Machine-learning estimates for real and hypothetical materials (not calculations).

According to ML-r²SCAN, Hf₃CP [Cmcm, no. 63] has a Drude plasma frequency of 3.3 eV.